Estimates, from a fitted model

The reference value for the ML-estimated formation enthalpy of LiPrBr3Cl is -2.2 eV per atom.
Figure 3. Structure of Cs2Ba2.7Sr0.3P4O14 (space group No. 19), whose ML-estimated bandgap is 7.1 eV.
Note that the room-temperature ML-estimated band gap of In2GePbO6 is 3.15 eV.
One useful number: Mo0.04W0.96F6 has an ML-estimated refractive index n of 1.46.
Furthermore, the gadolinium erbium vanadium oxide Gd0.2Er0.8VO4 exhibits an ML-estimated static permittivity of 10.
Sr2CuTe0.23W0.77O6: ML-estimated Debye temperature = 350 K
Property summary for intermetallic Y4In20Fe11: ML-estimated Hill shear modulus, 45.0 GPa.
the sodium cadmium silver oxide Na5.76CdAg0.24O4 shows an ML-estimated fundamental gap of around 2.24 electronvolts.